Estimates for ideal, clean interfaces

Q: What does ML-predicted r²SCAN+rVV10 give for a film of cubic Mo₃Ga(111) on hexagonal Tm(101̄1)?
A: The work of separation per unit area is 3.69 J m-2.

Task: estimate the ML-predicted r²SCAN+rVV10 result for a film of cubic LaTe(100) on orthorhombic Ta₅B₆(010).
Answer: work of separation per unit area 2.43 J m-2

Task: estimate the ML-predicted r²SCAN+rVV10 result for a film of delafossite PtCoO₂(011̄2) on trigonal CaMg₂N₂(101̄1) (remark: this method failed a lab check: work of separation).
Answer: work of separation per unit area 1.21 J m-2

Q: What does ML-predicted r²SCAN+rVV10 give for a film of anti-ThCr2Si2-type Gd₂BiO₂(101) on InSe(0001) [P6̄m2] (remark: this method failed a lab check: work of separation)?
A: The work of separation per unit area is 0.63 J m-2.

Q: What does ML-predicted r²SCAN+rVV10 give for a film of tetragonal V₃B₂(201) on pyrite CuS₂(110)?
A: The work of separation per unit area is 3.7 J m-2.

Task: estimate the ML-predicted r²SCAN+rVV10 result for a film of hexagonal ScB₂(112̄0) on hexagonal NdGa₂(0001).
Answer: work of separation per unit area 2.83 J m-2

Q: What does ML-predicted r²SCAN+rVV10 give for a film of Mn5Si3-type Ti₅Si₃(101̄1) on tetragonal PdHg(110)?
A: The work of separation per unit area is 3 J m-2.

Q: What does ML-predicted r²SCAN+rVV10 give for a film of CsCl-type VTc(110) on orthorhombic Ni₃B(010)?
A: The work of separation per unit area is 5.17 J m-2.

Q: What does ML-predicted r²SCAN+rVV10 give for a film of tetragonal Cr₅B₃(001) on cubic SrTiO₃(100) (remark: this method failed a lab check: work of separation)?
A: The work of separation per unit area is 4.04 J m-2.

Q: What does ML-predicted r²SCAN+rVV10 give for a film of L12 ScRh₃(100) on tetragonal Cr₅B₃(001)?
A: The work of separation per unit area is 6.22 J m-2.

Task: estimate the ML-predicted r²SCAN+rVV10 result for Fm-3m Pd(100) on P-6m2 MoP(0001).
Answer: work of separation per unit area 5.03 J m-2

Q: What does ML-predicted r²SCAN+rVV10 give for a film of cubic Mo₃Ga(110) on cubic TaC(100)?
A: The work of separation per unit area is 3.49 J m-2.

Q: What does ML-predicted r²SCAN+rVV10 give for a film of orthorhombic SrSi₆N₈(100) on orthorhombic Si₂N₂O(010)?
A: The work of separation per unit area is 5.1 J m-2.

Q: What does ML-predicted r²SCAN+rVV10 give for Pnma SrNbO3(010) on P42/nmc HfO2(001) (remark: this method failed a lab check: work of separation)?
A: The work of separation per unit area is 1.47 J m-2.

Task: estimate the ML-predicted r²SCAN+rVV10 result for a film of monoclinic V₂Se₉(110) on rhombohedral LaCuO₂(011̄2).
Answer: work of separation per unit area 0.52 J m-2

Q: What does ML-predicted r²SCAN+rVV10 give for I-42m Cu2HgSiTe4(110) on Fddd Sc2Te3(001)?
A: The work of separation per unit area is 0.66 J m-2.